A machine-learned model estimated all of the following values to approximate the stated functional; they are not calculations or measurements. Some random noise has been added.

Result for Au on Ge's site next to interstitial Zn in rutile GeO2 (P42/mnm), ML-HSE06 level, binding energy for neutral defects (positive = bound): 2.82 eV.
According to ML-HSE06, the binding energy for neutral defects (energy released on pairing) for a selenium monovacancy paired with hafnium in an interstitial position in zinc blende ZnSe equals about 2.5 eV.
At the ML-HSE06 level, the Eb (neutral defects, energy released on pairing) for a Re substitutional complexed with vanadium in an interstitial position in diamond-cubic Ge is 2.4 eV.
The ML-r2SCAN result for the segregation energy per atom (most stable interface position minus a position inside the semiconductor) of sulfur substituting for Si at the plane of contact between Co (hcp) and Si(001) (remark: an idealized interface) is -2.4 eV.
If you need the interface segregation energy (referenced to the dopant inside the semiconductor, negative if the best interface site attracts it) for arsenic substituting for Si at the interface of Si(111) with an overlayer of TiN (remark: an idealized interface), ML-r2SCAN gives -1.0 eV.
Note that the ML-HSE06 association energy (> 0 is attractive) for neutral pair from neutral constituents for a pair made of the chlorine interstitial and a silicon vacancy defect (Cl_{i}–Vac_{Si}) in zirconium(IV) silicate (ZrSiO4) (I41/amd, #141) is 8.2 eV.
This section concerns one hydrogen atom in an interstitial position bound to a monovacancy with four N substituted in its first shell in diamond-cubic germanium, whose trapping energy (energy released when the neutral cluster binds one more neutral interstitial) in ML-HSE06 is 2.61 eV.
